Surrogate-model predictions

Compound	System	Method	Binding energy for Na_Hf(-1) + S_O(+2) → Na_Hf–S_O(+1) [eV]
baddeleyite-type HfO2	first-neighbour pair formed by Na substituting for Hf and S occupying one O site	ML-estimated HSE06	4.21